Properties predicted by machine learning for real and hypothetical materials (not calculations).

triclinic CoCu3Si8P12 (P1), at 300 K
functional: ML-DFT-r2SCAN
lattice thermal diffusivity: 6.2 mm²/s